Estimates for ideal, clean interfaces

{"formula": "I4/mmm MoSi2(110) on Fd-3m Pd13Te3(111)", "xc": "ML-estimated r2SCAN+rVV10", "W_sep [J/m^2]": 3.53}
{"formula": "ZrRh₃ (100) on Hf₅Ge₃ (10-10)", "xc": "ML-estimated r2SCAN+rVV10", "W_sep [J/m^2]": 5.47}
{"formula": "Mg (0001)/LaAlO₃ (11−20) interface", "xc": "ML-estimated r2SCAN+rVV10", "remark": "this method failed a lab check: a work of adhesion's change between two substrates", "W_sep [J/m^2]": 0.91}
{"formula": "BiInO₃ (110) on KTbS₂ (10-14)", "xc": "ML-estimated r2SCAN+rVV10", "W_sep [J/m^2]": 0.8}
{"formula": "Pnma NiSi(001) on Pnma Sr2Sn(100)", "xc": "ML-estimated r2SCAN+rVV10", "remark": "this method failed a lab check: work of separation", "W_sep [J/m^2]": 1.7}
{"formula": "Pt₅Se₄ (001) on bcc W (100)", "xc": "ML-estimated r2SCAN+rVV10", "W_sep [J/m^2]": 3.21}
{"formula": "bcc W (110) on AgYTe₂ (100)", "xc": "ML-estimated r2SCAN+rVV10", "remark": "this method failed a lab check: work of separation", "W_sep [J/m^2]": 2.02}
{"formula": "P63/mmc Ti3SiC2(0001) on F-43m InP(111)A", "xc": "ML-estimated r2SCAN+rVV10", "remark": "this method failed a lab check: work of separation", "W_sep [J/m^2]": 3.29}
{"formula": "NiAs (10-10) on TbNiSb (110)", "xc": "ML-estimated r2SCAN+rVV10", "remark": "this method failed a lab check: work of separation", "W_sep [J/m^2]": 1.8}
{"formula": "BaNb₇O₉ (001) on MgMoN₂ (10-12)", "xc": "ML-estimated r2SCAN+rVV10", "remark": "this method failed a lab check: work of separation", "W_sep [J/m^2]": 1.54}
{"formula": "CuGaS₂ (101) on ZrS₂ (0001)", "xc": "ML-estimated r2SCAN+rVV10", "W_sep [J/m^2]": 0.33}
{"formula": "Fe (110)/Ti₂N (101) interface", "xc": "ML-estimated r2SCAN+rVV10", "remark": "this method has passed no lab check, and failed one on pairs that react", "W_sep [J/m^2]": 3.42}
{"formula": "TiSi₂ (001) [Cmcm] on MoP₂ (010)", "xc": "ML-estimated r2SCAN+rVV10", "W_sep [J/m^2]": 1.77}
{"formula": "ZrIr₃ (111) on Sm (0001)", "xc": "ML-estimated r2SCAN+rVV10", "W_sep [J/m^2]": 3.96}
{"formula": "LuPd (100) on AuSn (10-11)", "xc": "ML-estimated r2SCAN+rVV10", "W_sep [J/m^2]": 3.13}
{"formula": "LuRh₂ (110) on PdHg (110)", "xc": "ML-estimated r2SCAN+rVV10", "W_sep [J/m^2]": 2.71}